However they are worded, all statements below give machine-learned estimates of the named method's results, not calculations or measurements. Some random noise has been added.

Question: For interstitial Pd at the Si(001) face beneath a layer of Pt₂Ge (remark: an idealized interface), what is the interface segregation energy (lowest-energy interface site minus semiconductor bulk site) in ML-predicted r2SCAN meta-GGA? Answer: -1.7 eV.
The ML-predicted r2SCAN meta-GGA result for the segregation energy (energy change on moving the dopant from inside the semiconductor to its most stable interface site) of an interstitial Au atom at the Mo₃Ge/Si(110) interface (remark: an idealized interface) is -2.6 eV.
Evaluating the dopant segregation energy (positive if the dopant prefers the semiconductor interior to every interface site) for substitutional Te placed at the ZrCr₂-on-Si(001) interface (remark: an idealized interface) with ML-predicted r2SCAN meta-GGA gives -1.91 eV.
ML-predicted r2SCAN meta-GGA predicts the segregation energy per dopant atom for the Ru interstitial at the buried interface of Zr₅Ge₃-covered Si(111) (remark: an idealized interface) to be about -2.2 eV.
At the ML-predicted r2SCAN meta-GGA level, the segregation energy per atom (most stable interface position minus a position inside the semiconductor) for an interstitial Ta atom at the boundary between Si(001) and a film of La₃In (relaxed from COD 1538828) (remark: an idealized interface) is about -2.46 eV.
Property: minimum segregation energy (interface minus semiconductor interior, at the most favourable site); system: substitutional Se at the interface of YGe (CrB type) on SiGe(001) (remark: an idealized interface); ML-predicted r2SCAN meta-GGA value: -2.75 eV.
Property: dopant segregation energy; system: substitutional Zn on the Si site sitting between the TaNi₂Ga film and the Si(110) surface (remark: an idealized interface); ML-predicted r2SCAN meta-GGA value: -1.8 eV.
Result for N on a host lattice site sitting between the VGe₂ (CrSi2 type) film and the Si(111) surface (remark: an idealized interface), ML-predicted r2SCAN meta-GGA level, interface segregation energy (referenced to the dopant inside the semiconductor, negative if the best interface site attracts it): -2.1 eV.
For reference, the ML-predicted r2SCAN meta-GGA bulk-to-interface transfer energy (dopant energy at the best interface site minus that in the semiconductor) for Hf at an interstitial site at the junction of Nb₃Ir and Si(111) (remark: an idealized interface) is -3.4 eV.
At the ML-predicted r2SCAN meta-GGA level, the interface segregation energy (lowest-energy interface site minus semiconductor bulk site) for the Mo_i defect placed at the Er₂Pt (relaxed from COD 1524412)-on-Si(001) interface (remark: an idealized interface) is -2.41 eV.
ML-predicted r2SCAN meta-GGA puts the interfacial segregation energy (energy at the preferred interface site, taking the semiconductor interior as zero) for substitutional Sb at the junction of Nb and Si(001) (remark: an idealized interface) at -0.56 eV.
The value we adopt for the ML-predicted r2SCAN meta-GGA interface segregation energy (referenced to the dopant inside the semiconductor, negative if the best interface site attracts it) of Ta at an interstitial site at the interface of Ni₃Ge on Ge(001) (remark: an idealized interface) is about -3.58 eV.
Next is B occupying one Si site sitting between the La₀.₈Si₀.₂O₁.₆ film and the Si(001) surface (remark: an idealized interface; a learned potential made the glass), where ML-predicted r2SCAN meta-GGA puts the interfacial dopant segregation energy at about -0.52 eV.
